Machine-learning estimates for possibly hypothetical materials (not calculations)

compound; symmetry; case; functional; remark; result
ScCu5Sn; Pnma, no. 62; -; ML-r²SCAN; -; predicted energy band gap 0.00 eV
olivine-type Ca2SiS4; -; chlorine substituting for sulfur; ML-r2SCAN with HSE06 band edges; further charges may be stable; transition level ε(+/0) measured from the VBM 2.83 eV
SrGd2Cu2O6; I4/mmm; Sr and Gd on each other's sites, charge: 0; ML-r²SCAN; -; antisite pair formation energy (nearby sites) 1.20 eV
Mn2NbSn2; R32; neutral Sn vacancy, Sn-rich; ML-r²SCAN; -; E_f 1.80 eV
UIn3; Pm-3m; (221) surface; ML-r²SCAN; -; vacuum work function 3.75 eV
Pnma GeS(100) on P4/nmm PbBrF(001); -; -; ML-r2SCAN+rVV10 with HSE06 band edges; -; valence band offset (GeS relative to PbBrF) 2.52 eV
Cs4CaSb2; R-3m, no. 166; (11-23) face; ML-r2SCAN+rVV10; -; ionization potential 2.13 eV
Cs2Se4S; P-1, no. 2; -; ML-HSEsol; without LO-TO splitting; highest phonon wavenumber at q = 0 (without LO–TO splitting) 423 1/cm
Tl2AgIn3Al4S12; P2_1, no. 4; -; ML-r²SCAN; -; κ_L (avg., isotopically pure, 300 K, r2SCAN-BTE) 0.42 W/(m K)
Sr3Zn2In2Ge4; P-3m1, no. 164; -; ML-r²SCAN; -; ħω_p (r²SCAN) 0.97 eV
Ti(TeO3)2; P2_1/c, no. 14; -; ML-HSE06; -; optical dielectric constant 4.23
Ti8Mn13Al3; C2/m, no. 12; -; ML-r²SCAN; -; predicted energy band gap 0.00 eV
a-SiO2/a-HfO2 heterostructure with a ternary oxide interlayer of 50 cation% Ca and 50 cation% Ti; -; -; ML-r²SCAN; "a learned potential made the glass; this method failed a lab check; the HfO2 is largely crystalline"; V_t shift -0.442 V
Li6MgTe4; I-4, no. 82; -; ML-HSE06+D3; -; predicted energy band gap 3.44 eV
Cu2S2Se5; C2/m; -; ML-HSE06; -; predicted energy band gap 0.00 eV
Mo dissolved in Co (hcp) at 400 K; -; -; ML-r²SCAN; -; free energy of solute segregation to grain boundaries -0.25 eV
Li2Cd3GeTe3Se2O; Cm, no. 8; -; ML-r2SCAN+rVV10; -; modulus of rigidity (G) 13.5 GPa
BeS; R3m; Al on Be's site; an ML model of the study of a defect (r2SCAN, against HSE06's band edges, with one trapped carrier's self-interaction removed); further charges may be stable; ΔE_f of the defect at midgap under optimal growth conditions for its formation 0.09 eV
MgCd2O3; P-3m1; -; ML-r2SCAN+U; -; bulk modulus B_0 154 GPa
a-Al0.62Si0.34P0.04O1.71; -; -; ML-r2SCAN+rVV10; a learned potential made the glass; formation energy E_f -3.06 eV/atom
FeCuRu; P4/nmm, no. 129; paired Cu-on-Fe and Fe-on-Cu antisites, charge: 0; ML-r²SCAN; -; antisite pair formation energy (nearby sites) -0.05 eV
Ba2WO4S; Pna2_1, no. 33; -; ML-r²SCAN; -; heat of formation -2.70 eV/atom
monolayer InSe in contact with HfTe2; -; -; ML-r2SCAN+rVV10 with HSE06 band edges; this method failed a lab check; barrier height Φ_Bn 0.81 eV
Ba6LiTa3Pt3O20; I4/mmm, no. 139; -; ML-HSE06; -; predicted energy band gap 2.60 eV